Surrogate-model predictions

cubic RhSi(110) covered by orthorhombic HfTe5(021); ML-estimated r2SCAN+rVV10; work of separation: 0.97 J/m²
Fe(110)–Y2O3(110) (bixbyite type) interface; ML-estimated r2SCAN+rVV10 (remark: this method failed a lab check: a work of adhesion's change between two substrates); work of separation: 1.23 J/m²
Pm-3m ScRh3(111) on Cmcm BaPdS2(110); ML-estimated r2SCAN+rVV10 (remark: this method failed a lab check: work of separation); work of separation: 1.85 J/m²
SiO2(001) [P41212] covered by tetragonal Mo5Si3(110); ML-estimated r2SCAN+rVV10 (remark: this method failed a lab check: work of separation); work of separation: 2.23 J/m²
monoclinic Ti8Se3(20-1) covered by bcc Li(110); ML-estimated r2SCAN+rVV10; work of separation: 1.82 J/m²
cubic SrTiO3(110) covered by orthorhombic Pd2B(010); ML-estimated r2SCAN+rVV10 (remark: this method failed a lab check: work of separation); work of separation: 1.06 J/m²
tetragonal AlGaAs2(100) [zincblende (110)] covered by mullite-type Bi2Al4O9(010); ML-estimated r2SCAN+rVV10; work of separation: 0.81 J/m²
orthorhombic SrCaGe(100) covered by rhombohedral AlF3(01-12); ML-estimated r2SCAN+rVV10; work of separation: 0.79 J/m²
Pm-3m Cu3Au(100) on I4/mcm Ta2Ni(211); ML-estimated r2SCAN+rVV10; work of separation: 4.43 J/m²
Cu(001)–Zr-terminated CaZrO3(010) (orthorhombic perovskite type) interface; ML-estimated r2SCAN+rVV10 (remark: this method failed a lab check: a work of adhesion's change between two substrates); work of separation: 1.28 J/m²
cubic LiCl(100) covered by hexagonal Ru(10-10); ML-estimated r2SCAN+rVV10 (remark: this method failed a lab check: work of separation); work of separation: 0.68 J/m²
hexagonal YCu5(0001) covered by rhombohedral B13C2(01-12); ML-estimated r2SCAN+rVV10; work of separation: 4.05 J/m²
SiO2(101) [P43212] covered by hexagonal Dy(10-10); ML-estimated r2SCAN+rVV10 (remark: this method failed a lab check: work of separation); work of separation: 3.09 J/m²
tetragonal CoPt(101) covered by CsCl-type NdCd(111); ML-estimated r2SCAN+rVV10; work of separation: 3.41 J/m²
R-3m RbPrSe2(0001) on I-42d AgAlTe2(101); ML-estimated r2SCAN+rVV10; work of separation: 0.28 J/m²
P4/mbm YB4(001) on Pna21 MgSiN2(010); ML-estimated r2SCAN+rVV10 (remark: this method failed a lab check: work of separation); work of separation: 2.68 J/m²
P6/mmm LaZn5(10-10) on Cmcm Zr3AlN(001); ML-estimated r2SCAN+rVV10; work of separation: 2.75 J/m²
cubic SrHg(100) covered by tetragonal CoGa3(001); ML-estimated r2SCAN+rVV10; work of separation: 2.07 J/m²
orthorhombic Ba2ZnAs2(010) covered by tetragonal AcOCl(001); ML-estimated r2SCAN+rVV10; work of separation: 0.22 J/m²
cubic SnF3(111) covered by MAX-phase Ti2AlN(0001); ML-estimated r2SCAN+rVV10 (remark: this method failed a lab check: work of separation); work of separation: 2.91 J/m²
rutile RuO2(100) covered by orthorhombic Mo2C(101); ML-estimated r2SCAN+rVV10; work of separation: 3.87 J/m²
Pm-3m Mg3NF3(100) on P4mm PbTiO3(210); ML-estimated r2SCAN+rVV10; work of separation: 1.61 J/m²
cubic LaPb3(111) covered by monoclinic Ir4Si5(100); ML-estimated r2SCAN+rVV10; work of separation: 1.78 J/m²
cubic BaS(100) covered by tetragonal Ti2N(110); ML-estimated r2SCAN+rVV10 (remark: this method failed a lab check: work of separation); work of separation: 1.26 J/m²